| formula | space group | theory | minimum plasma frequency [eV] |
|---|---|---|---|
| Ti8NiRhAu6 | P4/mmm, tetragonal | ML-DFT (r2SCAN) | 3.3 |